At the ML-DFT (r2SCAN) level, the Mo8P5/AlGaN2(10-10) interface shows an interface energy of 1.92 J/m².

According to ML-r2SCAN+rVV10, Hf3ZrMo8O32 (P-3m1) has a formation energy of -2.58 eV per atom.

At the ML-DFT (r2SCAN) level, a (10-10)-oriented surface of trigonal LaYTi2Ga2Fe10 (P-3c1) shows a surface energy of 1.80 J/m².

According to ML-DFT (r2SCAN), Ba3Er2Sr2PtO10 (C2/m) (at 300 K) has an isotopically pure lattice thermal conductivity of 2.88 W/(m K).

According to ML-DFT (r2SCAN), the (10-10) surface of Ca2Zr8Ti4Bi6Pb (P-6) has an adsorption energy of CO by r2SCAN of -2.94 eV.

At the ML-DFT (r2SCAN) level, amorphous Zr70B30 (remark: a learned potential made the glass) shows a density of 6.18 g/cm³.

According to ML-DFT (r2SCAN), a (01-1)-oriented surface of triclinic CaSiO3 (P1) (from the bulk band edges) has an ionization potential of 6.92 eV.

According to ML-r2SCAN+rVV10, trigonal Ni2MnS3 (P-3m1) has a hole mass of 0.91 m_e.

According to ML-hybrid DFT (HSE06), Sr2SiPo2O2 (I-42m) has a predicted band gap of 1.59 eV.

According to ML-r2SCAN with HSE06's shift, amorphous Si65B20Al15 oxynitride with 15% N (remark: a learned potential made the glass; this method failed a lab check) has a predicted Tauc gap of 6.12 eV.

According to ML-r2SCAN+rVV10 with HSE06 band edges, the Pt3Sn(111)/calcium fluoride (110) interface has an electron barrier of 4.92 eV.

According to ML-r2SCAN with HSE06 band edges, a Mg-on-Ga substitution in cubic ordered GaAs0.875Sb0.125 (F-43m) (remark: further charges may be stable) has a transition level above valence band (0/-1) of 0.04 eV.

According to ML-DFT (r2SCAN), the (102) surface of MoMn2Ir (I-4m2) has a surface energy of 2.39 J/m².

At the ML-DFT (r2SCAN) level, a dilute Bi impurity in face-centered cubic Au shows a heat of solution from its element of 0.75 eV.

According to ML-r2SCAN+rVV10, tetragonal Ca4GeSe5 (I4) has a bulk modulus of 51.5 GPa.

According to ML-DFT (r2SCAN), the WIr/Ga2AsSb(001) interface has an interface energy of 1.12 J/m².

According to ML-r2SCAN+rVV10 with HSE06 band edges, the rhenium(0001)/calcium fluoride (110) interface has an electron barrier of 4.12 eV.

According to ML-r2SCAN+rVV10, the nickel monoaluminide (110)/tantalum pentoxide (111) interface (remark: this method failed a lab check) has a work of separation of 0.91 J/m².

At the ML-r2SCAN+rVV10 level, a-Nb0.47Ta0.3Hf0.23O2.38 (remark: a learned potential made the glass) shows a Young's modulus of 85 GPa.

According to ML-r2SCAN on a learned potential's paths, O diffusing interstitially in monoclinic C12H8AgN2O4 (P2_1/c) (path: the easiest) has a migration barrier of 0.79 eV.

According to ML-r2SCAN+rVV10, a-S0.4As0.34Ta0.26 (remark: a learned potential made the glass) has a Young's modulus of 47.6 GPa.

At the ML-DFT (r2SCAN) level, Cs2SrP2O7 (C2/c) (at 300 K) shows an isotopically pure lattice thermal conductivity of 0.93 W/(m K).

At the ML-DFT (r2SCAN) level, a neutral vacancy on the vanadium sublattice in hexagonal V4ZnGaN2 (P-6m2) (V-rich chemical potentials) shows a formation energy of 1.83 eV.

According to ML-r2SCAN on a learned potential's paths, vacancy-mediated O self-diffusion in orthorhombic PtRu3O8 (Immm) (path: the easiest) has a migration barrier of 1.95 eV.